| Compound | Space group | System | Functional | Remark | Result |
|---|---|---|---|---|---|
| vanadium platinum antimonide (VPt₅Sb) | #123 | - | ML-r2SCAN | - | ωp 3.24 eV |
| KF (100)/NdBO₃ (101) heterostructure | - | - | ML-r²SCAN+rVV10 with HSE06 band edges | 4f levels left out | valence-band edge of KF above that of NdBO₃ -2.18 eV |
| Zr₃Ni on top of HfO₂, interfacial oxygen 7 nm⁻² | - | - | ML-r2SCAN | a learned potential made the glass | work of separation with slabs frozen at the interface geometry 3.42 J m-2 |
| LaRu2RhBr12 | R-3 | - | ML-HSE06 | - | estimated E_gap 1.30 eV |
| Na3N | Pm-3n | (210) surface | ML-r2SCAN | - | valence band maximum below the vacuum level 2.44 eV |
| gallium sulfide (Ga₂S₃) | #150 | vacancy on the gallium sublattice | ML-r²SCAN with HSE06 band edges | further charges may be stable | charge-state transition level (0/1−) referenced to the VBM 0.90 eV |
| Bi (011̄2)/ML ZrNCl contact | - | - | ML-r²SCAN+rVV10 with HSE06 band edges | this method failed a lab check | φBn 0.19 eV |
| GaSb–InAs₀.₁₈₇₅P₀.₅Sb₀.₃₁₂₅ heterointerface grown on InP(001) | - | - | ML-HSE06+SOC | this method failed a lab check | valence-band edge of GaSb above that of InAs₀.₁₈₇₅P₀.₅Sb₀.₃₁₂₅ 0.49 eV |